Every entry in this file is a machine-learned estimate of what the listed functional would return, not a calculated or measured result. Some random noise has been added.

The ML-estimated r2SCAN+rVV10 interfacial work of separation for the titanium nitride (001)/molybdenum monoboride (112) stack with F impurities at 1.0e15 cm⁻² between the layers (remark: this method has passed no lab check, and failed one on pairs that react) is about 1.35 J m⁻².
Method: ML-estimated r²SCAN; property: work of adhesion (energy per area to part the interface into relaxed surfaces, leaving the impurity where the energy is lower); structure: the tin (100)/tetragonal zirconia-structured zirconia (001) interface with F at a dose of 3.5e14 cm^-2 (remark: not checked against measurements); value: 0.9 J m⁻².
The ML-estimated r²SCAN number for the work of separation (relaxed, with the impurity staying on whichever surface gives the lower energy) of palladium (001)/zinc oxide (101̄0) with an amount of H equivalent to 0.91 ML between film and substrate (remark: not checked against measurements) is 1.46 J m⁻².
What does ML-estimated r²SCAN give for the relaxed separation energy per unit area of the copper (001)/divanadium carbide (111) interface after the addition of an amount of P equivalent to 1/3 ML (remark: not checked against measurements)? about 1.6 J m⁻².
What does ML-estimated r²SCAN give for the interfacial work of separation of the interface between tungsten (110) and lanthanum oxybromide (001) containing an amount of Cr equivalent to 3/4 ML (remark: not checked against measurements)? 0.6 J m⁻².
